Estimates for ideal, clean interfaces

hexagonal Mg (10-10)/cubic YNiBi (110) was studied in ML-estimated r2SCAN+rVV10 (remark: this method failed a lab check: work of separation), where its work of separation equals 1.38 J/m². Within ML-estimated r2SCAN+rVV10, face-centered cubic Pd (111)/hexagonal Sr (10-10) is found to have a work of separation of 3.06 J/m². body-centered cubic Li (100)/tetragonal MgF2 (100) was studied in ML-estimated r2SCAN+rVV10 (remark: this method failed a lab check: work of separation), where its work of separation equals 0.58 J/m². orthorhombic LaFeO3 (100)/rhombohedral RbLaO2 (10-14) was studied in ML-estimated r2SCAN+rVV10, where its work of separation equals 0.79 J/m². Within ML-estimated r2SCAN+rVV10, tetragonal InGaSb2 (001) [zincblende (100)]/stannite-type Cu2CdSnTe4 (001) is found to have a work of separation of 0.74 J/m². Within ML-estimated r2SCAN+rVV10, rhombohedral CaMgC2O6 (10-14)/rhombohedral RbSmO2 (10-14) is found to have a work of separation of 0.74 J/m². rhombohedral PdCoO2 (01-12)/cubic ZnGa2O4 (100) was studied in ML-estimated r2SCAN+rVV10 (remark: this method failed a lab check: work of separation), where its work of separation equals 2.09 J/m². Within ML-estimated r2SCAN+rVV10, Fm-3m Ir2P(110) on I41md NbAs(103) is found to have a work of separation of 2.62 J/m². tetragonal AcOCl (001)/orthorhombic SrN6 (001) was studied in ML-estimated r2SCAN+rVV10, where its work of separation equals 0.5 J/m². Within ML-estimated r2SCAN+rVV10, cubic Laves phase YNi2 (100)/cubic PdCu3 (100) is found to have a work of separation of 3.54 J/m². Within ML-estimated r2SCAN+rVV10, RuAl (110) bonded to MgF2 (100) (remark: this method failed a lab check: a work of adhesion's change between two substrates) is found to have a work of separation of 0.39 J/m². Within ML-estimated r2SCAN+rVV10, β-Mn-type Mo3Al2C (110)/hexagonal YB2 (11-20) is found to have a work of separation of 3.75 J/m².